Estimated by a model fitted to DFT

{"compound": "I4/mmm VNi3(112) on Fm-3m CdF2(111)", "method": "ML-r²SCAN+rVV10", "remark": "this method failed a lab check: work of separation", "interfacial work of separation [J/m²]": 1.32}